At the ML-r2SCAN level, InCrSe2 in R3m shows a real permittivity ε′ at 633 nm of 11.4.
At the ML-r2SCAN level, Pt₉AgGa₂ in #123 shows a real permittivity ε′ at 633 nm of -3.6.
At the ML-r2SCAN level, Ti₂Si₁₀RhW in #2 shows a real permittivity ε′ at 633 nm of 15.6.
At the ML-r2SCAN level, Co₂Mg in #139 shows a real permittivity ε′ at 633 nm of -7.2.